According to ML-r2SCAN meta-GGA, the (110) face of HfTe4 (P4/mcc) has a work function of 4.48 eV. According to ML-r2SCAN meta-GGA, the (001) face of Ga2Ni6N (P4/mmm) has a surface energy of 1.44 J/m². At the ML-HSE06 hybrid DFT level, Rb3La3CeS8 (R-3m) shows an estimated band gap of 2.60 eV. At the ML-r2SCAN meta-GGA level, In2Ca5SeS7 (Cm) shows a bulk modulus of 49.5 GPa. At the ML-r2SCAN meta-GGA level, La4MgMnGe7 (C2/m) shows an estimated band gap of 0.00 eV. At the ML-r2SCAN+rVV10 level, a film of Sn(100) on bixbyite-structured Y2O3(110) (remark: this method failed a lab check) shows a work of separation of 0.84 J/m². According to ML-r2SCAN meta-GGA, InRu on amorphous Al2O3 (remark: a learned potential made the glass) has a unrelaxed work of separation of 0.48 J/m². At the ML-r2SCAN meta-GGA level, Cu2Mg2Sr3Ge4O16 (Pm) shows an electron effective mass of 8.6 electron masses. According to ML-r2SCAN meta-GGA, the (001) face of ThCeCa2N4 (P2/m) has a surface energy of 1.04 J/m². At the ML-r2SCAN+rVV10 level, amorphous Zn35Pb33Sn23S9 oxide (remark: a learned potential made the glass) shows a density of 6.75 g/cm³. According to ML-HSE06 hybrid DFT, TlYSe2 (R-3m) has an electronic permittivity of 7.13. At the ML-r2SCAN+rVV10 level, a CdO(100)/LaOS(111) stack, coincidence cell 2 (remark: this method failed a lab check) shows a work of separation of 0.91 J/m².